Calculated results with some random noise added

At the approximate hybrid DFT (HSE06) level, the C-F pair (CSi–FC) in 4H-SiC shows a binding energy E_b for C(Si)⁰ + F(C)⁻ + 2 e⁻ ⇌ (C(Si)–F(C))³⁻ (> 0 is attractive) of 2.16 eV.

At the approximate hybrid DFT (HSE06) level, a Te substitutional (TeSi) in diamond cubic Si shows a (2+/+) thermodynamic transition level above the valence band edge of 0.75 eV.

According to approximate hybrid DFT (HSE06), the B-F pair (BGa–FN) in wurtzite GaN [No. 186] has a (2+/0) thermodynamic transition level above the valence band edge of 2.61 eV.

According to approximate hybrid DFT (HSE06), the Sc-Ti pair (ScZr–TiZr) in m-ZrO₂ (remark: the host may rearrange around Sc_Zr–Ti_Zr(+2); the host may rearrange around Sc_Zr(+1)) has a binding energy E_b for Sc(Zr)⁺ + Ti(Zr)⁺ ⇌ (Sc(Zr)–Ti(Zr))²⁺ (> 0 is attractive) of 0.34 eV.

At the approximate hybrid DFT (HSE06) level, the C-vacancy pair (CN–VN) in 2H-AlN shows a binding energy E_b for C(N)⁰ + Va(N)³⁺ ⇌ (C(N)–Va(N))³⁺ (> 0 is attractive) of 0.48 eV.

At the approximate hybrid DFT (HSE06) level, the Hf-vacancy pair (HfGa–VGa) in monoclinic Ga₂O₃ (remark: the host may rearrange around Hf_Ga–v_Ga(+1); Hf_Ga–v_Ga can rearrange into a lower defect; v_Ga can rearrange into a lower defect) shows a binding energy E_b for Hf(Ga)⁺ + Va(Ga)⁰ ⇌ (Hf(Ga)–Va(Ga))⁺ (> 0 is attractive) of 0 eV.

According to approximate hybrid DFT (HSE06), the Nb-vacancy pair (NbTi–VO) in rutile TiO₂ [No. 136] (remark: sensitive to the host's soft mode) has a binding energy E_b for Fermi level at the host's own trapped electron's level (> 0 is attractive) of -0.11 eV.

According to approximate hybrid DFT (HSE06), a vacant O site (VO) in HfSiO₄ [No. 141] (remark: some electrons of v_O(-3) may be the host's own) has a (2−/3−) thermodynamic transition level above the valence band edge of 6.11 eV.

At the approximate hybrid DFT (HSE06) level, the Ge-S pair (GeC–SC) in diamond (C) shows a binding energy E_b for neutral defects (> 0 is attractive) of 0.28 eV.

According to approximate hybrid DFT (HSE06), the In-Na pair (InSn–NaSn) in alpha-SnO has a binding energy E_b for In(Sn)⁻ + Na(Sn)⁻ ⇌ (In(Sn)–Na(Sn))²⁻ (> 0 is attractive) of 0.27 eV.

At the approximate hybrid DFT (HSE06) level, the Al-F pair (AlZn–FO) in InGaZnO₄ [No. 10] (ordered alloy) shows a binding energy E_b for E_F at the CBM (> 0 is attractive) of -0.24 eV.

According to approximate hybrid DFT (HSE06), the Ge-Si pair (GeLa–SiLa) in A-type La₂O₃ has a binding energy E_b for Ge(La)⁺ + Si(La)⁺ ⇌ (Ge(La)–Si(La))²⁺ (> 0 is attractive) of -0.11 eV.